Surrogate-model predictions

Within surrogate r2SCAN+rVV10, Y(0001) on WC-ended W2C(110) (ζ-Fe2N structure) (remark: this method has passed no lab check, and failed one on pairs that react) is found to have a work of interfacial separation per unit area of 4.1 J/m2.
Within surrogate r2SCAN+rVV10, a BaNbO₃(110) [Pm3̄m]/AlInP₂(112) [P4̄m2] [zincblende (110)] stack (remark: this method failed a lab check: work of separation) is found to have an interface separation energy of 1.5 J/m2.